Formula, Theory, Interface energy per unit area [J/m^2]
BP(110)/TiCu interface, ML-r2SCAN, 0.27
N-terminated diamond(111)/NbRh3 interface, ML-r2SCAN, 5.00
GaSb(110)/YAs interface, ML-r2SCAN, 0.58
"Si(110)/HfSn interface, with segregated Ge", ML-r2SCAN, 0.41
"Si(110)/Pt3In interface, with segregated Er", ML-r2SCAN, -1.54
β-Ga2O3(010)/NbZn3 interface, ML-r2SCAN, 1.43
Hf3Si2 on CdS(0001), ML-r2SCAN, -0.43
c-BN(110)/LaC2 interface, ML-r2SCAN, 2.79
α-Ga2O3(0001)/Mo3Os interface, ML-r2SCAN, 1.34
InGaP2(110)/Ni2P interface, ML-r2SCAN, 0.87
BAs(001)/PdBi2 interface, ML-r2SCAN, 0.64
Ga2AsP(001)/YB12 interface, ML-r2SCAN, 1.48
Ca2In on InP(001), ML-r2SCAN, -1.08
IrSn on AlN(10-10), ML-r2SCAN, 2.27
InGaP2(001)/RhPb2 interface, ML-r2SCAN, 0.52
ZnS(110)/Mo interface, ML-r2SCAN, 1.40
Cd2SeTe(110)/WC interface, ML-r2SCAN, 2.49
O-terminated diamond(100)/Pd2As interface, ML-r2SCAN, -0.57
BeTe(001)/ErAu2 interface, ML-r2SCAN, 0.14
AlGaAs2(110)/FeB4 interface, ML-r2SCAN, 1.78
"Si(110)/MoNi3 interface, with segregated Pd", ML-r2SCAN, -0.37
Ti3SiC2 on GaAs(110), ML-r2SCAN, -0.72
Ga2AsSb(001)/ScB12 interface, ML-r2SCAN, 1.45
β-Ga2O3(100)/ZrCr2 interface, ML-r2SCAN, -2.44
NiSb on InP(110), ML-r2SCAN, 0.79
ZrN on SiGe(001), ML-r2SCAN, 1.60
AlN(000-1)/TiGe2 interface, ML-r2SCAN, 2.03
BAs(001)/Ag3Sb interface, ML-r2SCAN, 0.65
NiSb2 on AlN(000-1), ML-r2SCAN, 2.13
Os on AlGaSb2(001), ML-r2SCAN, 1.47
AlGaAs2(001)/AuCu3 interface, ML-r2SCAN, 0.92
Ge(110)/TiCu2Al interface, ML-r2SCAN, 0.89